compound & symmetry & system & method & remark & E$_{CBM}$ - E(1+/0) [eV] \\
\hline
Zn$_3$GaAlS$_6$ & R3 & gallium-on-aluminum antisite (GaAl) & ML-r2SCAN with HSE06 band edges & further charges may be stable & 3.51 \\